Estimates, from a fitted model

# ML-estimated elastic constant c13 [GPa]; ML-estimated linear thermal expansion coefficient [10⁻⁶ K⁻¹]
Cs4SrHg2Br9Cl = 9.6, 34
Ca6La6Sn2Te17 = 24.1, 14
MnZn2Se3 = 41.8, 7.9
BaH14O11Sr3 = 20.2, 20
BiSnF7 = 14.4, 21
GaSbS4 = 18.1, 12
VGe2 = 58, 13
Ho0.97Ce0.03 (space group P63/mmc) = 22.0, 10
Mg0.95Mn0.05H2O2 = 9.3, 15
SbGe4 = 29.3, 10
LaV2BiO8 = 69, 7.8
Ba2V4Cd3F30 = 24.1, 14
Ga3Cu3I14 = 13.5, 19
WSe1.7S0.3 = 12.2, 8
CsNi3 = 16.5, 20
hexagonal K6HgO4 (space group P63mc) = 19.2, 25
Mo5SiO2 = 182, 7.8
NdYO3 = 112, 9
MnBrF = 20.3, 18
tetragonal Ba3Sc2O5H2 (space group I4/mmm) = 51, 12
TbB2Ru2 = 158, 6.7
hexagonal La0.1Er0.9 (space group P63/mmc) = 23.9, 11
Sc0.4Gd0.6 (space group P63/mmc) = 23.6, 11
TmFO = 86, 13
SiMo5C2 = 199, 7.1
As4PtSe7 = 18.2, 18
tetragonal CaBrCl (space group P4/nmm) = 12.7, 24
IrB2 = 229, 6.9